# Neural-network predictions for possibly hypothetical materials

| Compound | Functional | Result |
|---|---|---|
| Al$_{0.5}$Ga$_{0.5}$As$_{0.4375}$Sb$_{0.5625}$/InAsP (68.75% P) heterostructure, pseudomorphic on AlP(001) | ML-HSE06 with spin–orbit coupling | estimated bandgap of Al$_{0.5}$Ga$_{0.5}$As$_{0.4375}$Sb$_{0.5625}$ 0.71 eV |
| InGaAs (68.75% In)/In$_{0.6875}$Al$_{0.3125}$As$_{0.875}$Sb$_{0.125}$ heterostructure, pseudomorphic on In$_{0.125}$Ga$_{0.875}$As(001) | ML-HSE06 with spin–orbit coupling | estimated bandgap of In$_{0.6875}$Ga$_{0.3125}$As 0.516 eV |
| MgS/InGaAs (50% In) heterostructure, pseudomorphic on GaAs(110) | ML-HSE06 with spin–orbit coupling | estimated bandgap of MgS 4.63 eV |
| In$_{0.1875}$Al$_{0.0625}$Ga$_{0.75}$As/ZnSeTe (18.75% Te) heterostructure, pseudomorphic on GaAs$_{0.4375}$P$_{0.5625}$(001) | ML-HSE06 with spin–orbit coupling | estimated bandgap of In$_{0.1875}$Al$_{0.0625}$Ga$_{0.75}$As 1.20 eV |
| AlGaSb (6.25% Al)/InAsP (68.75% P) heterostructure, pseudomorphic on InAs(001) | ML-HSE06 with spin–orbit coupling | estimated bandgap of Al$_{0.0625}$Ga$_{0.9375}$Sb 0.65 eV |
| InGaAs (56.25% In)/GaPSb (43.75% Sb) heterostructure, pseudomorphic on InP(001) | ML-HSE06 with spin–orbit coupling | estimated bandgap of In$_{0.5625}$Ga$_{0.4375}$As 0.60 eV |
| In$_{0.1875}$Al$_{0.125}$Ga$_{0.6875}$As/AlAs heterostructure, pseudomorphic on Ge(110) | ML-HSE06 with spin–orbit coupling | estimated bandgap of In$_{0.1875}$Al$_{0.125}$Ga$_{0.6875}$As 1.26 eV |
| In$_{0.3125}$Al$_{0.6875}$As$_{0.6875}$P$_{0.3125}$/In$_{0.8125}$Al$_{0.1875}$As$_{0.9375}$P$_{0.0625}$ heterostructure, pseudomorphic on In$_{0.75}$Al$_{0.25}$As$_{0.1875}$P$_{0.8125}$(001) | ML-HSE06 with spin–orbit coupling | estimated bandgap of In$_{0.3125}$Al$_{0.6875}$As$_{0.6875}$P$_{0.3125}$ 1.85 eV |
| InGaAs (37.5% In)/In$_{0.25}$Al$_{0.625}$Ga$_{0.125}$As$_{0.75}$P$_{0.25}$ heterostructure, pseudomorphic on GaSb(001) | ML-HSE06 with spin–orbit coupling | estimated bandgap of In$_{0.375}$Ga$_{0.625}$As 0.241 eV |
| InAsP (50% P)/InGaAs (87.5% In) heterostructure, pseudomorphic on InP(110) | ML-HSE06 with spin–orbit coupling | estimated bandgap of InAs$_{0.5}$P$_{0.5}$ 0.87 eV |
| In$_{0.25}$Al$_{0.75}$As$_{0.9375}$P$_{0.0625}$/GaAs$_{0.625}$P$_{0.3125}$Sb$_{0.0625}$ heterostructure, pseudomorphic on GaAs(001) | ML-HSE06 with spin–orbit coupling | estimated bandgap of In$_{0.25}$Al$_{0.75}$As$_{0.9375}$P$_{0.0625}$ 1.81 eV |
| AlGaAs (6.25% Al)/InAsP (50% P) heterostructure, pseudomorphic on GaAs(001) | ML-HSE06 with spin–orbit coupling | estimated bandgap of Al$_{0.0625}$Ga$_{0.9375}$As 1.35 eV |
| AlAs0.125Sb0.875/In0.125Ga0.875As0.4375Sb0.5625 on GaSb(001) | ML-HSE06 with spin–orbit coupling | estimated bandgap of AlAs$_{0.125}$Sb$_{0.875}$ 1.50 eV |
| ZnSeTe (50% Te)/In$_{0.6875}$Al$_{0.125}$Ga$_{0.1875}$P heterostructure, pseudomorphic on InP(001) | ML-HSE06 with spin–orbit coupling | estimated bandgap of ZnSe$_{0.5}$Te$_{0.5}$ 1.91 eV |
| GaAs/Zn0.5625Mg0.4375Se on GaAs(001) | ML-HSE06 with spin–orbit coupling | estimated bandgap of GaAs 1.30 eV |
| In$_{0.3125}$Ga$_{0.6875}$As$_{0.8125}$Sb$_{0.1875}$/InP heterostructure, pseudomorphic on GaAs(001) | ML-HSE06 with spin–orbit coupling | estimated bandgap of In$_{0.3125}$Ga$_{0.6875}$As$_{0.8125}$Sb$_{0.1875}$ 0.63 eV |
| In$_{0.625}$Ga$_{0.375}$As$_{0.6875}$P$_{0.3125}$/AlGaAs (43.75% Al) heterostructure, pseudomorphic on GaAs$_{0.25}$Sb$_{0.75}$(001) | ML-HSE06 with spin–orbit coupling | estimated bandgap of In$_{0.625}$Ga$_{0.375}$As$_{0.6875}$P$_{0.3125}$ 0.59 eV |
| In$_{0.3125}$Al$_{0.3125}$Ga$_{0.375}$As$_{0.25}$Sb$_{0.75}$/InAs heterostructure, pseudomorphic on In$_{0.1875}$Ga$_{0.8125}$Sb(110) | ML-HSE06 with spin–orbit coupling | estimated bandgap of In$_{0.3125}$Al$_{0.3125}$Ga$_{0.375}$As$_{0.25}$Sb$_{0.75}$ 0.60 eV |
| AlP/Al$_{0.3125}$Ga$_{0.6875}$As$_{0.6875}$P$_{0.3125}$ heterostructure, pseudomorphic on GaAs(110) | ML-HSE06 with spin–orbit coupling | estimated bandgap of AlP 2.01 eV |
| AlAsP (43.75% P)/InAs heterostructure, pseudomorphic on In$_{0.75}$Al$_{0.25}$As(001) | ML-HSE06 with spin–orbit coupling | estimated bandgap of AlAs$_{0.5625}$P$_{0.4375}$ 1.26 eV |
| Mg$_{0.1875}$Cd$_{0.0625}$Zn$_{0.75}$O/AlGaN (31.25% Al) heterostructure, pseudomorphic on GaN(10$\bar{1}$0) | ML-HSE06 with spin–orbit coupling | estimated bandgap of Mg$_{0.1875}$Cd$_{0.0625}$Zn$_{0.75}$O 2.75 eV |
| GaAsSb (68.75% Sb)/Al$_{0.6875}$Ga$_{0.3125}$As$_{0.75}$Sb$_{0.25}$ heterostructure, pseudomorphic on Al$_{0.5}$Ga$_{0.5}$P(001) | ML-HSE06 with spin–orbit coupling | estimated bandgap of GaAs$_{0.3125}$Sb$_{0.6875}$ 0.457 eV |
| GaAsSb (37.5% Sb)/AlGaSb (6.25% Al) heterostructure, pseudomorphic on InP(001) | ML-HSE06 with spin–orbit coupling | estimated bandgap of GaAs$_{0.625}$Sb$_{0.375}$ 0.62 eV |
| ZnCdSe (25% Zn)/InAlAs (25% In) heterostructure, pseudomorphic on Al$_{0.5}$Ga$_{0.5}$P(001) | ML-HSE06 with spin–orbit coupling | estimated bandgap of Zn$_{0.25}$Cd$_{0.75}$Se 1.36 eV |